Tl2Ge2O7 (space group #12) by ML-DFT-r2SCAN (remark: without LO-TO splitting) -> highest-frequency Γ mode without LO–TO splitting 906 1/cm
AgH4F5 (space group P-421m) by ML-DFT-r2SCAN (remark: without LO-TO splitting) -> highest-frequency Γ mode without LO–TO splitting 2927 1/cm
actinium thallium gold sulfide (AcTl3Au2S6) (space group #71) by ML-r2SCAN+rVV10 (remark: without LO-TO splitting) -> highest-frequency Γ mode without LO–TO splitting 357 1/cm
rubidium scandium fluoride (Rb2ScF5) (space group #12) by ML-DFT-r2SCAN (remark: without LO-TO splitting) -> highest-frequency Γ mode without LO–TO splitting 531 1/cm
lithium magnesium gallium oxide (LiMg6GaO8) (space group #123) by ML-DFT-r2SCAN (remark: without LO-TO splitting) -> highest-frequency Γ mode without LO–TO splitting 654 1/cm
BaTaVO6 (space group Pmc21) by ML-r2SCAN+rVV10 (remark: without LO-TO splitting) -> highest-frequency Γ mode without LO–TO splitting 939 1/cm
Ca16IrSi7O32 (space group #15) by ML-DFT-r2SCAN (remark: without LO-TO splitting) -> highest-frequency Γ mode without LO–TO splitting 1035 1/cm
PrSbTe3 (space group #12) by ML-r2SCAN+rVV10 (remark: without LO-TO splitting) -> highest-frequency Γ mode without LO–TO splitting 164 1/cm
terbium beryllium oxide (TbBeO3) (space group #1) by ML-r2SCAN+U (remark: without LO-TO splitting) -> highest-frequency Γ mode without LO–TO splitting 1039 1/cm
C6H7ClO4S (space group P212121) by ML-DFT-r2SCAN (remark: without LO-TO splitting) -> highest-frequency Γ mode without LO–TO splitting 3220 1/cm
silver yttrium gallium sulfide (AgYGa4S8) (space group #5) by ML-r2SCAN+rVV10 (remark: without LO-TO splitting) -> highest-frequency Γ mode without LO–TO splitting 404 1/cm
NaLi3GeO4 (space group #87) by ML-r2SCAN0 (remark: without LO-TO splitting) -> highest-frequency Γ mode without LO–TO splitting 826 1/cm
Mg6Cd9Se10O5 (space group #9) by ML-r2SCAN+rVV10 (remark: without LO-TO splitting) -> highest-frequency Γ mode without LO–TO splitting 552 1/cm
Hf2O3S (space group #14) by ML-r2SCANh (remark: without LO-TO splitting) -> highest-frequency Γ mode without LO–TO splitting 757 1/cm
HfSnC2 (space group R-3m) by ML-DFT-HSE06 (remark: without LO-TO splitting) -> highest-frequency Γ mode without LO–TO splitting 740 1/cm
Mg3Al3N5 (space group R3m) by ML-DFT-r2SCAN (remark: without LO-TO splitting) -> highest-frequency Γ mode without LO–TO splitting 846 1/cm
V2SnMoPb2O12 (space group #2) by ML-r2SCAN+U (remark: without LO-TO splitting) -> highest-frequency Γ mode without LO–TO splitting 950 1/cm
Rb2Mg(H2P2O7)2·2H2O (space group P-1) by ML-DFT-r2SCAN (remark: without LO-TO splitting) -> highest-frequency Γ mode without LO–TO splitting 3445 1/cm
AsF5 (space group #15) by ML-r2SCAN+rVV10 (remark: without LO-TO splitting) -> highest-frequency Γ mode without LO–TO splitting 808 1/cm
SnGe3S4 (space group #6) by ML-r2SCAN+rVV10 (remark: without LO-TO splitting) -> highest-frequency Γ mode without LO–TO splitting 331 1/cm
francium sodium sulfide (FrNaS) (space group #129) by ML-r2SCAN+rVV10 (remark: without LO-TO splitting) -> highest-frequency Γ mode without LO–TO splitting 230 1/cm
Hg3AsSe4Cl (space group P63mc) by ML-r2SCAN+rVV10 (remark: without LO-TO splitting) -> highest-frequency Γ mode without LO–TO splitting 281 1/cm
Bi2Ge3O9 (space group #176) by ML-DFT-r2SCAN (remark: without LO-TO splitting) -> highest-frequency Γ mode without LO–TO splitting 893 1/cm
Ba6Hf5TiO18 (space group Cmmm) by ML-DFT-r2SCAN (remark: without LO-TO splitting) -> highest-frequency Γ mode without LO–TO splitting 805 1/cm
Ti3GeO8 (space group #215) by ML-DFT-r2SCAN (remark: without LO-TO splitting) -> highest-frequency Γ mode without LO–TO splitting 803 1/cm
CuP3O8 (space group #12) by ML-DFT-r2SCAN (remark: without LO-TO splitting) -> highest-frequency Γ mode without LO–TO splitting 1351 1/cm
manganese telluride (Mn3Te4) (space group #12) by ML-r2SCAN+rVV10 (remark: without LO-TO splitting) -> highest-frequency Γ mode without LO–TO splitting 199 1/cm
strontium vanadium oxide (Sr3V2O8) (space group #167) by ML-DFT-r2SCAN (remark: without LO-TO splitting) -> highest-frequency Γ mode without LO–TO splitting 900 1/cm
LiCrSiO4 (space group Cmcm) by ML-DFT-HSE06 (remark: without LO-TO splitting) -> highest-frequency Γ mode without LO–TO splitting 1018 1/cm
Sc2Mn2Si2C (space group #139) by ML-DFT-r2SCAN (remark: without LO-TO splitting) -> highest-frequency Γ mode without LO–TO splitting 710 1/cm
hafnium titanium tin oxide (HfTiSnO6) (space group #102) by ML-DFT-r2SCAN (remark: without LO-TO splitting) -> highest-frequency Γ mode without LO–TO splitting 791 1/cm
yttrium copper silicide (YCuSi2) (space group #11) by ML-DFT-r2SCAN (remark: without LO-TO splitting) -> highest-frequency Γ mode without LO–TO splitting 441 1/cm